Approximate values: calculated results with some random noise added.

Result for monolayer WSeTe stacked on monolayer PtSTe, approximate r²SCAN+rVV10 with HSE06 band edges level, CBO (top layer relative to the bottom layer): 0.7 eV.
Approximate r²SCAN+rVV10 with HSE06 band edges | monolayer MoTeSe stacked on monolayer PtSe$_{2}$ | CBO (top layer relative to the bottom layer) | about -0.05 eV
We report the approximate r²SCAN+rVV10 with HSE06 band edges CBO (top layer relative to the bottom layer) for monolayer SbI$_{3}$ stacked on monolayer Bi$_{2}$Te$_{2}$S as about 0.95 eV.
For monolayer BiOBr stacked on monolayer Bi$_{2}$Te$_{3}$, the CBO (top layer relative to the bottom layer) expected from approximate r²SCAN+rVV10 with HSE06 band edges is about 0.06 eV.
